crystal, space group, method, remark, estimated hydrostatic deformation potential of the lowest direct gap (dE/d ln V) [eV]
La3Y3Bi10Te24, C2, ML-r2SCAN, -, 1.46
YbBrF, Cmcm, ML-r2SCAN, -, -0.69
Nd3CuSnS7, P63, ML-r2SCAN, 4f levels left out, -2.11
AgPdF6, P-1, ML-r2SCAN+U+rVV10, -, 0.13
SnRuTe, Pmn21, ML-r2SCAN, -, -0.54
VP2O7, C2/c, ML-r2SCAN+U, -, 0.64
C10H8SnSe6, C2/c, ML-r2SCAN+rVV10, -, 0.47
CrGa2Bi3O9, P-1, ML-r2SCAN+U, -, 0.64
Ba2LiGaP2Cl2, P-1, ML-r2SCAN, -, 0.79
lithium orthotellurate, R-3, ML-r2SCAN, -, -5.36
C18H36N8O8S2, P-1, ML-r2SCAN+rVV10, -, 0.72
Ra2SrSi6O12N2, P-3, ML-r2SCAN, -, -4.33
BaVCoAsO6, C2/c, ML-r2SCAN+U, -, 0.73
melilite-type Ba2ZnGe2OS6, -, ML-r2SCAN, -, -2.21
CaSm2VO6, P1, ML-r2SCAN+U, 4f levels left out, 1.28
Pt9H7ClN2Se2, C2/m, ML-r2SCAN+rVV10, -, 0.53